Provenance: each value below was estimated by a machine-learned model emulating the named method, and none was calculated or measured. Some random noise has been added.

The total vacancy-dopant binding energy for the vacancy-centred ZnAl2V cluster in Si-I (remark: all defects neutral), according to ML-predicted HSE06, is 4.64 eV.
In the ML-predicted HSE06 description of the carbon-gold pair (C_{Si}–Au_{Ge}) in zinc-blende SiGe (ordered mixed crystal), the binding energy of the complex for neutral defects (isolated defects minus complex) is about -0.4 eV.
The ML-predicted HSE06 prediction for the incremental binding energy (separate cluster and interstitial minus the combined complex, all neutral) of the complex formed when an extra nickel atom between lattice sites joins the vacancy-dopant cluster N3V in diamond cubic Si (Fd-3m) is 1.6 eV.
The ML-predicted HSE06 result for the trap binding energy (last interstitial only, all species neutral, positive if trapped) of α-germanium containing a single gold interstitial attached to a vacancy decorated with two Sn on adjacent substitutional sites is 3.87 eV.
Note that the ML-predicted HSE06 Eb for neutral defects (energy cost of separating the pair) for the Ga_{Si}–Fe_{Si} complex in zinc blende SiGe (F-43m, No. 216, ordered alloy) is 0.3 eV.
Within ML-predicted HSE06, the E_bind (neutral pair from neutral constituents, > 0 is attractive) for the Bi–Pd complex (Bi_Si–Pdᵢ) in zinc-blende SiGe (long-range-ordered alloy) comes to 0.4 eV.
When a complex of a sodium dopant on a silicon site and a zinc dopant on a germanium site in zinc-blende Si₀.₅Ge₀.₅ (ordered alloy phase) is treated with ML-predicted HSE06, the binding energy for neutral pair from neutral constituents (energy cost of separating the pair) is about 1.5 eV.
At the ML-predicted HSE06 level, the association energy for neutral pair from neutral constituents (positive if bound) for a defect pair of a substitutional iron impurity and a substitutional oxygen impurity (Fe(Ge)–O(Ge)) in α-germanium is about 1.2 eV.
The binding energy (positive if they attract) (between neutral defects) that ML-predicted HSE06 assigns to W_Si–Mg_Ge in zinc-blende Si0.5Ge0.5 (ordered alloy) is 1.8 eV.
The ML-predicted HSE06 overall binding energy for a complex of one vacancy and one Zn and one P on adjoining lattice sites in diamond-cubic Ge (Fd3̄m) (remark: all defects neutral) is about 2.15 eV.
